{"compound": "trigonal MgSn2MoRh6", "space_group": "P-3m1", "method": "ML-r2SCAN", "predicted band gap [eV]": 0.00}
{"compound": "tetragonal Ra2H2BrF", "space_group": "P4mm", "method": "ML-r2SCAN", "enthalpy of formation [eV atom⁻¹]": -2.00}
{"compound": "amorphous 51ZrO2–31SiO2–18TiO2 (mol%)", "method": "ML-r2SCAN", "remark": "a learned potential made the glass", "dielectric constant κ (static)": 15.2}
{"compound": "cubic Sc3TiO6", "space_group": "Ia-3", "method": "ML-r2SCAN", "mean linear CTE at 300 K [ppm/K]": 7.4}
{"compound": "rhombohedral Bi3ScO6", "space_group": "R-3", "system": "Zr-for-Sc substitution, in the growth that favours it most", "method": "ML-r2SCAN with HSE06 band edges", "remark": "further charges may be stable", "defect formation energy with EF halfway between the VBM and CBM [eV]": -0.13}
{"compound": "tetragonal ZrTi2SnC", "space_group": "P4/mmm", "method": "ML-r2SCAN", "enthalpy of formation [eV atom⁻¹]": -0.66}
{"compound": "amorphous Fe70B11Co16W3", "method": "ML-r2SCAN", "remark": "a learned potential made the glass", "mass per unit volume [g/cc]": 8.19}
{"compound": "rhombohedral CaMgTi2O6", "space_group": "R3", "system": "F in an interstitial position", "method": "an ML model of the study of a defect (r2SCAN, against HSE06's band edges)", "remark": "further charges may be stable", "defect formation energy for a midgap Fermi level, minimized over the allowed atomic chemical potentials [eV]": 2.27}
{"compound": "amorphous Ge11Ga8Se72S9", "method": "ML-HSE06", "remark": "a learned potential made the glass", "predicted band gap excluding tail states [eV]": 2.12}
{"compound": "rutile-structured MgF2(100)/Zn(0001) interface", "method": "ML-r2SCAN+rVV10 with HSE06 band edges", "Schottky barrier Φn [eV]": 2.16}
{"compound": "Zn3Co7", "space_group": "C2/m", "system": "(010) surface", "method": "an ML model of the study of adsorption in HSE06+D4 (starting from r2SCAN's structures)", "E_ads of CO (HSE06+D4) [eV]": -1.85}
{"compound": "Ca0.5Pb0.5Zr0.25Hf0.75O3–SrTi0.75Hf0.25O3 heterointerface on PbHf0.25Ti0.75O3(001)", "method": "an ML model of a dielectric-dependent hybrid + spin-orbit coupling", "remark": "this method failed a lab check", "valence band offset (Ca0.5Pb0.5Zr0.25Hf0.75O3 relative to SrHf0.25Ti0.75O3) [eV]": 1.04}
{"compound": "CaSb2O4", "space_group": "P42/mbc", "system": "Sb vacancy", "method": "ML-r2SCAN with HSE06 band edges", "remark": "further charges may be stable", "(0/+) level relative to the valence band maximum [eV]": 1.10}
{"compound": "PtIn2 on c-BN(001)", "method": "ML-r2SCAN", "interface energy [J/m²]": 5.07}
{"compound": "orthorhombic BaSi2O5(100)/orthorhombic BaCeO3(010)", "method": "ML-r2SCAN+rVV10 with HSE06 band edges", "valence band offset (BaSi2O5 relative to BaCeO3) [eV]": -1.70}
{"compound": "orthorhombic Cu2ZnSiS4(110)/cubic FeSi(100), fit 3", "method": "ML-r2SCAN+rVV10 with HSE06 band edges", "valence band offset (Cu2ZnSiS4 relative to FeSi) [eV]": -0.30}
{"compound": "Ti3Ge7O20", "space_group": "Cmmm", "system": "at 300 K", "method": "ML-r2SCAN", "monoisotopic lattice thermal conductivity [W m-1 K-1]": 18.6}
{"compound": "monoclinic Lu2CuB8O16", "space_group": "P2_1/c", "system": "neutral Cu vacancy, Cu-rich", "method": "ML-r2SCAN", "energy of formation [eV]": 4.05}
{"compound": "Fe4Ni15Mo", "space_group": "P4/mmm", "method": "ML-r2SCAN", "Drude plasma frequency [eV]": 3.30}
{"compound": "orthorhombic Ca3Ti3MnNi", "space_group": "Immm", "method": "ML-r2SCAN", "enthalpy of formation [eV atom⁻¹]": 0.06}
{"compound": "Ge0.9375Si0.0625–Al0.9375In0.0625As heterointerface on Si(001)", "method": "ML-HSE06 + spin-orbit coupling", "remark": "this method failed a lab check", "valence band offset (Si0.0625Ge0.9375 relative to In0.0625Al0.9375As) [eV]": 1.09}
{"compound": "triclinic Sr3IrO6", "space_group": "P1", "method": "ML-r2SCAN", "conduction-band effective mass [mₑ]": 5.3}
{"compound": "orthorhombic La4SnZnN", "space_group": "Cmcm", "method": "ML-r2SCAN", "Drude plasma frequency [eV]": 1.96}
{"compound": "trigonal Cd3Te2Se", "space_group": "P3m1", "method": "ML-r2SCAN+rVV10", "mean linear CTE at 300 K [ppm/K]": 4.2}
{"compound": "tetragonal K11Ac9Np3Sn8S40", "space_group": "I-4m2", "method": "ML-r2SCAN+rVV10", "effective mass of holes [mₑ]": 8.0}
{"compound": "orthorhombic GaRuSn", "space_group": "Cmme", "method": "ML-r2SCAN", "predicted band gap [eV]": 0.00}
{"compound": "orthorhombic Mg2TeS4", "space_group": "Fdd2", "method": "ML-r2SCAN+rVV10", "remark": "without LO-TO splitting", "top zone-centre optical mode [cm⁻¹]": 354}
{"compound": "orthorhombic Zr3O5(O2)", "space_group": "Immm", "system": "neutral O vacancy, O-rich", "method": "ML-r2SCAN", "energy of formation [eV]": 0.41}
{"compound": "body-centered cubic Mo", "system": "single zirconium impurity atom", "method": "ML-r2SCAN", "E_sol relative to the pure solute element [eV]": -0.18}
{"compound": "CaLa3Cu2", "space_group": "Pmc21", "method": "ML-r2SCAN", "enthalpy of formation [eV atom⁻¹]": -0.07}
{"compound": "monoclinic CsCu2Si(31-1)", "space_group": "C2/m", "method": "ML-r2SCAN+rVV10", "work function φ [eV]": 2.69}
{"compound": "orthorhombic P4As6", "space_group": "Cmce", "method": "ML-r2SCAN", "predicted band gap [eV]": 0.35}